Estimates for ideal, clean interfaces

compound	method	work of separation (WoS) [J/m^2]
tetragonal Ta3B2(110)/tetragonal Nb21S8(100) interface	estimated r²SCAN+rVV10	4.41